| formula | functional | remark | result |
|---|---|---|---|
| β-Al0.75Ga1.25O3/β-AlGaO3 on β-Al0.75In0.25GaO3(001) | an ML model of a dielectric-dependent hybrid+SOC | this method failed a lab check | conduction band offset (β-AlGaO3 relative to β-Al0.75Ga1.25O3) 0.3 eV |
| Ba0.5Sr0.5Sn0.25Ge0.75O3–K0.5Ag0.5Ta0.5Nb0.5O3 heterointerface, pseudomorphic on La0.5Y0.5ScO3(001) | an ML model of a dielectric-dependent hybrid+SOC | this method failed a lab check | conduction band offset (K0.5Ag0.5Ta0.5Nb0.5O3 relative to Ba0.5Sr0.5Sn0.25Ge0.75O3) 1.1 eV |
| La0.5Y0.5InO3–SrZrO3 heterointerface, pseudomorphic on Ca0.5Pb0.5Zr0.5Ge0.5O3(001) | an ML model of a dielectric-dependent hybrid+SOC | this method failed a lab check | conduction band offset (SrZrO3 relative to La0.5Y0.5InO3) 0.3 eV |
| PbZr0.25Ti0.75O3–Y0.5Bi0.5In0.25Lu0.75O3 heterointerface, pseudomorphic on Ba0.5Sr0.5HfO3(001) | an ML model of a dielectric-dependent hybrid+SOC | this method failed a lab check | conduction band offset (Y0.5Bi0.5In0.25Lu0.75O3 relative to PbZr0.25Ti0.75O3) 1.8 eV |
| KNbO3–LaAl0.5Lu0.5O3 heterointerface, pseudomorphic on CaZrO3(001) | an ML model of a dielectric-dependent hybrid+SOC | this method failed a lab check | conduction band offset (LaAl0.5Lu0.5O3 relative to KNbO3) 3.7 eV |
| β-In0.25Ga1.75O3–β-Al1.25Ga0.75O3 heterointerface, pseudomorphic on β-Al0.5Ga1.5O3(−201) | an ML model of a dielectric-dependent hybrid+SOC | this method failed a lab check | conduction band offset (β-Al1.25Ga0.75O3 relative to β-In0.25Ga1.75O3) 1.1 eV |
| PbZrO3/CaZr0.5Ge0.5O3 on SrTiO3(001) | an ML model of a dielectric-dependent hybrid+SOC | this method failed a lab check | conduction band offset (CaZr0.5Ge0.5O3 relative to PbZrO3) 2.0 eV |
| K0.5Ag0.5TaO3/Sr0.5Pb0.5TiO3 on SrHfO3(001) | an ML model of a dielectric-dependent hybrid+SOC | this method failed a lab check | conduction band offset (Sr0.5Pb0.5TiO3 relative to K0.5Ag0.5TaO3) -0.2 eV |
| NaTaO3/KNbO3 on Ba0.5Sr0.5HfO3(001) | an ML model of a dielectric-dependent hybrid+SOC | this method failed a lab check | conduction band offset (KNbO3 relative to NaTaO3) -0.9 eV |
| β-Al0.25Ga1.75O3–β-Al0.25In0.5Ga1.25O3 heterointerface, pseudomorphic on β-Al1.25Ga0.75O3(010) | an ML model of a dielectric-dependent hybrid+SOC | this method failed a lab check | conduction band offset (β-Al0.25In0.5Ga1.25O3 relative to β-Al0.25Ga1.75O3) -0.7 eV |
| SrZr0.75Sn0.25O3–KTaO3 heterointerface, pseudomorphic on SrTiO3(001) | an ML model of a dielectric-dependent hybrid+SOC | this method failed a lab check | conduction band offset (KTaO3 relative to SrZr0.75Sn0.25O3) -2.4 eV |
| SrTiO3/LaAl0.5In0.5O3 on LaAlO3(001) | an ML model of a dielectric-dependent hybrid+SOC | this method failed a lab check | conduction band offset (LaAl0.5In0.5O3 relative to SrTiO3) 2.5 eV |
| LaScO3–LaGa0.75Sc0.25O3 heterointerface, pseudomorphic on Ba0.5Sr0.5ZrO3(001) | an ML model of a dielectric-dependent hybrid+SOC | this method failed a lab check | conduction band offset (LaGa0.75Sc0.25O3 relative to LaScO3) 0.0 eV |
| β-Ga2O3–β-Al0.5In0.5GaO3 heterointerface, pseudomorphic on β-Al0.75Ga1.25O3(−201) | an ML model of a dielectric-dependent hybrid+SOC | this method failed a lab check | conduction band offset (β-Al0.5In0.5GaO3 relative to β-Ga2O3) 0.0 eV |
| Ba0.5Pb0.5HfO3–Sr0.5Ca0.5Ge0.75Zr0.25O3 heterointerface, pseudomorphic on KTaO3(001) | an ML model of a dielectric-dependent hybrid+SOC | this method failed a lab check | conduction band offset (Sr0.5Ca0.5Ge0.75Zr0.25O3 relative to Ba0.5Pb0.5HfO3) 0.2 eV |
| β-Al0.75Ga1.25O3/β-In0.25Ga1.75O3 on β-Al1.25In0.25Ga0.5O3(001) | an ML model of a dielectric-dependent hybrid+SOC | this method failed a lab check | conduction band offset (β-In0.25Ga1.75O3 relative to β-Al0.75Ga1.25O3) -0.9 eV |
| LaAlO3–Ba0.5Ca0.5SnO3 heterointerface, pseudomorphic on KTa0.25Nb0.75O3(001) | an ML model of a dielectric-dependent hybrid+SOC | this method failed a lab check | conduction band offset (Ba0.5Ca0.5SnO3 relative to LaAlO3) -1.8 eV |
| BiScO3–La0.5Y0.5ScO3 heterointerface, pseudomorphic on PbZr0.25Hf0.75O3(001) | an ML model of a dielectric-dependent hybrid+SOC | this method failed a lab check | conduction band offset (La0.5Y0.5ScO3 relative to BiScO3) 1.9 eV |
| Ba0.5Ca0.5ZrO3/KNbO3 on SrZr0.5Sn0.5O3(001) | an ML model of a dielectric-dependent hybrid+SOC | this method failed a lab check | conduction band offset (KNbO3 relative to Ba0.5Ca0.5ZrO3) -2.2 eV |
| LaScO3–BiIn0.25Lu0.75O3 heterointerface, pseudomorphic on SrHf0.75Ti0.25O3(001) | an ML model of a dielectric-dependent hybrid+SOC | this method failed a lab check | conduction band offset (BiIn0.25Lu0.75O3 relative to LaScO3) -1.6 eV |
| BaTiO3–Ba0.5Pb0.5TiO3 heterointerface, pseudomorphic on LaScO3(001) | an ML model of a dielectric-dependent hybrid+SOC | this method failed a lab check | conduction band offset (Ba0.5Pb0.5TiO3 relative to BaTiO3) -0.1 eV |
| β-Al0.75Ga1.25O3/β-Al1.25In0.25Ga0.5O3 on β-In0.25Ga1.75O3(001) | an ML model of a dielectric-dependent hybrid+SOC | this method failed a lab check | conduction band offset (β-Al1.25In0.25Ga0.5O3 relative to β-Al0.75Ga1.25O3) 0.1 eV |
| SrZrO3–BaSnO3 heterointerface, pseudomorphic on LaScO3(001) | an ML model of a dielectric-dependent hybrid+SOC | this method failed a lab check | conduction band offset (BaSnO3 relative to SrZrO3) -2.6 eV |
| Ba0.5Sr0.5Hf0.5Sn0.5O3/LaScO3 on SrTiO3(001) | an ML model of a dielectric-dependent hybrid+SOC | this method failed a lab check | conduction band offset (LaScO3 relative to Ba0.5Sr0.5Hf0.5Sn0.5O3) 0.0 eV |